triclinic CuNiV₄O₁₂ (P1̄) by ML-HSE06, on the structure from r2SCAN+U → ε∞ 4.4
BaKSb (Pnma) by ML-r²SCAN → r2SCAN-calculated ε_inf 7.2
rhombohedral Li₄Sc₃InS₈ (R3̄m) by ML-HSE → ε∞ 5.9
orthorhombic KRbVOF₅ (Imm2) by ML-r²SCAN → ε∞ 2.1
Ac2CoSnS3O3 (C2/m) by ML-r2SCAN+U and HSE06 → ε∞ 5.4
orthorhombic In₁₂FeO₂₀ (I222) by ML-r2SCAN+U and HSE06 → ε∞ 4.5
orthorhombic GeTe (P2₁2₁2) by ML-HSE → ε∞ 22
cubic Rb₂KTaO₄ (Pm3̄n) by ML-PBE0 → ε∞ 2.4
hexagonal AuF₃ (P6₁22) by ML-HSE → ε∞ 2.9
rhombohedral Ca₃TeO₆ (R3̄) by ML-r²SCAN → r2SCAN-calculated ε_inf 3.2
monoclinic Ag₃NiNbO₅ (C2/m) by ML-r2SCAN+U and HSE06 → ε∞ 5.6
triclinic BaRhO₂(NO₃) (P1̄) by ML-r²SCAN → ε∞ 5.0
hexagonal ScSiCN (P6₃mc) by ML-HSE → ε∞ 7.3
orthorhombic K₂Be₂BrF₇ (Aem2) by ML-HSE → ε∞ 1.9
monoclinic Ag₁₆CuBe₇Ge₈S₃₂ (C2/m) by ML-r2SCAN and r2SCAN+rVV10 → ε∞ 7.2
BaUSn4P6W2O32 (C2/c) by ML-r²SCAN → ε∞ 3.3
Bi2CuInO6 (C2/c) by ML-HSE → ε∞ 6.6
monoclinic Cs₂Sc₄O₇ (P2₁/c) by ML-r²SCAN → ε∞ 3.7
ZnSc2O4 (C2/m) by ML-HSE → ε∞ 3.8
orthorhombic MnGeO₃ (Fddd) by ML-r²SCAN → ε∞ 3.8
InMnO4 (Pc) by ML-HSE → ε∞ 5.5
orthorhombic MgGaB₆ (Cmce) by ML-r²SCAN → r2SCAN-calculated ε_inf 10
monoclinic RaCuSbOS₂ (P2₁/m) by ML-r²SCAN → ε∞ 6.9
monoclinic NaB₂H₆N₃ (P2₁/c) by ML-r2SCAN and HSE06 → ε∞ 2.5